Surrogate-model predictions

crystal & space group & case & functional & result \\
\hline
m-hafnium oxide & - & arsenic–lanthanum defect pair (As_O–La_Hf) & surrogate HSE06 & binding energy (positive if they attract) (As_O(+5) + La_Hf(-1) → As_O–La_Hf(+4)) 1.66 eV \\
monoclinic HfZrO4 (HZO) & No. 7 & lithium–titanium defect pair (Li_Zr–Ti_Zr), alloy in an ordered configuration & ML-predicted HSE06 & binding energy (positive if they attract) (Li_Zr(+1) + Ti_Zr(+1) → Li_Zr–Ti_Zr(+2)) 0.34 eV \\
Si (silicon) & - & substitutional bismuth impurity paired with vanadium in an interstitial position & ML-predicted HSE06 & binding energy (positive if they attract) (Bi_Si(+1) + vanadium_i(0) → Bi_Si–vanadium_i(+1)) 0.25 eV \\
4H-silicon carbide & - & zinc–lithium defect pair (Zn_C–Li_i) & estimated HSE06 & binding energy (positive if they attract) (Fermi level at the valence band's top) 0.25 eV \\
monoclinic gallium oxide & - & copper–zinc defect pair (Cu_Ga–Zn_Ga) & ML-predicted HSE06 & binding energy (positive if they attract) (Cu_Ga(0) + Zn_Ga(-1) → Cu_Ga–Zn_Ga(-1)) 0.23 eV \\
α-quartz silica & No. 154 & zinc–vacancy defect pair (Zn_Si–Vac_Si) & estimated HSE06 & binding energy (positive if they attract) (Zn_Si(-1) + v_Si(0) → Zn_Si–v_Si(-1)) 2.15 eV \\